Surrogate-model predictions

surrogate HSE06 run on diamond cubic Si (Fd-3m), nearest-neighbour pair of an interstitial Cr atom and the O_i defect finished: complex binding energy, Cr_i(0) + O_i(0) → Cr_i–O_i(0) = 0.55 eV
ML-HSE06 run on wurtzite GaN (P63mc), P on N's site next to Y on Ga's site finished: binding energy of the pair in charge state +1 = -0.18 eV
estimated HSE06 run on α-quartz SiO2, Sc at a Si site beside a B_Si substitution finished: binding energy (positive if they attract) (B_Si(0) + Sc_Si(0) → B_Si–Sc_Si(0)) = 1.49 eV
ML-HSE06 run on crystalline InGaZnO4, with Ga and Zn ordered in rows, complex of the Sn-on-Ga substitution and substitutional Zr on the Zn site at nearest-neighbour separation finished: binding energy (positive if they attract) (Sn_Ga(+1) + Zr_Zn(+2) + 2 e⁻ → Sn_Ga–Zr_Zn(+1)) = -0.51 eV
surrogate HSE06 run on beta-Si3N4 (P63/m), 1NN complex of the B_Si substitutional defect with substitutional In on the Si site finished: binding energy (positive if they attract) (Fermi level at the valence band's top) = 0.89 eV
ML-HSE06 run on rhombohedral perovskite LaAlO3, complex of silver at an aluminum site and an extra, interstitial copper atom finished: binding energy associated with Ag_Al(-2) + Cu_i(-1) → Ag_Al–Cu_i(-3) = 0.31 eV
estimated HSE06 run on diamond, N on C's site next to interstitial K finished: binding energy (positive if they attract) (between neutral defects) = 3.38 eV
ML-predicted HSE06 run on monoclinic ZrO2 (P21/c), N at an O site next to a Re atom occupying a Zr site finished: binding energy when E_F lies at mid-gap = 1.22 eV
ML-predicted HSE06 run on beta-Ga2O3, single Li atom replacing Ga as a nearest neighbour of a single Re atom replacing Ga finished: binding energy of the 0 complex = 1.88 eV
ML-HSE06 run on 4H-SiC, Lu on Si's site next to a vacancy of Si finished: energy lowering upon pairing, Lu_Si(+1) + v_Si(0) → Lu_Si–v_Si(+1) = 1.84 eV
ML-HSE06 run on wurtzite BeO (P63mc), one Li atom in an interstitial position and a single As atom replacing O side by side finished: binding energy (positive if they attract) (As_O(0) + Li_i(+1) → As_O–Li_i(+1)) = 0.39 eV
ML-HSE06 run on zinc-blende ZnSe (F-43m), one Sr atom in place of a host Zn atom as a nearest neighbour of a single Se vacancy finished: charge-neutral pair binding energy = 0.77 eV